These calculated values have been blurred a little, so none is exact

Q: What does approximate HSE06 give for a complex of a Ca atom occupying a Hf site and Zr substituting for Hf in monoclinic HfO2 (remark: the host may rearrange around Ca_Hf–Zr_Hf(0))?
A: The 0/-2 level relative to the VBM is 1.28 eV.